* Al-doped Ta at 500 K: ML-r2SCAN ΔG_seg at grain boundaries -0.61 eV